Calculated results with some random noise added

Calculations on the Sc-on-Hf substitution in the first coordination shell of Y on the Zr sublattice in HfZrO4 in Pc (an ordered alloy) with approximate HSE06 (remark: the host may rearrange around Sc_Hf–Y_Zr(+1); the host may rearrange around Sc_Hf(+1)) yield a stabilization energy of the pair in Sc_Hf(+1) + Y_Zr(0) → Sc_Hf–Y_Zr(+1) of 0.81 eV.
With approximate HSE06, we obtain for a complex of substitutional beryllium on the aluminum sublattice and gallium replacing an aluminum atom in wurtzite AlN in P63mc a binding energy (positive if they attract) (between neutral defects) of -0.4 eV.